Approximate values from a learned model for possibly hypothetical materials (not first-principles results).

With ML-r2SCAN meta-GGA, we obtain for Hf3Ca on amorphous HfO2 (remark: a learned potential made the glass) a work of separation W_sep without relaxation of 3.05 J/m^2. With ML-r2SCAN meta-GGA, we obtain for Y2ScAl3O9 (Pna21, no. 33) an εs of 14.2. Calculations on TiO2-terminated cubic perovskite-type BaTiO3(001) with a Pt(111) overlayer with ML-r²SCAN+rVV10 with HSE06 band edges yield a Schottky barrier Φn of 0.54 eV. With an ML model of a learned potential, we obtain for amorphous Al61As39 oxynitride with 19% N a mass per unit volume of 3.51 g/cm^3. Calculations on Pt3Tl/a-HfO2 with ML-r2SCAN meta-GGA (remark: a learned potential made the glass) yield a work of separation W_sep without relaxation of 0.85 J/m^2. With ML-r²SCAN, quasi-harmonic to first order, we obtain for Zn3Ta2O8 (C2/c, no. 15) a mean linear thermal expansion coefficient at 300 K from r2SCAN of 3.4 ×10⁻⁶ K⁻¹. With ML-r2SCAN meta-GGA, we obtain for Sr2Mn4Al13Si5 (F222, no. 22) a formation energy per atom of -0.21 eV per atom. With ML-r2SCAN meta-GGA, we obtain for Ca2InNbO6 (C2/m) a valence-band hole effective mass of 2.51 mₑ. With ML-HSE06 + SOC, we obtain for the Zn0.125Cd0.875Se0.625Te0.375/In0.625Al0.375As0.8125Sb0.1875 heterojunction on ZnTe(001) (remark: this method failed a lab check) a valence band offset of Zn0.125Cd0.875Se0.625Te0.375 with respect to In0.625Al0.375As0.8125Sb0.1875 of -0.40 eV. With ML-r²SCAN+rVV10, we obtain for Tl2Se2O5 (P21/c) a valence-band hole effective mass of 2.47 mₑ. Calculations on the Al0.3125In0.6875As/In0.1875Al0.8125As0.1875Sb0.8125 heterojunction on In0.125Al0.875Sb(001) with ML-HSE06 + SOC (remark: this method failed a lab check) yield a valence band offset of In0.6875Al0.3125As with respect to In0.1875Al0.8125As0.1875Sb0.8125 of -0.16 eV. Calculations on the SrTi0.5Sn0.5O3/BaTi0.5Zr0.5O3 heterojunction on SrSnO3(001) with an ML model of a dielectric-dependent hybrid + SOC (remark: this method failed a lab check) yield a valence band offset of SrSn0.5Ti0.5O3 with respect to BaZr0.5Ti0.5O3 of -0.16 eV.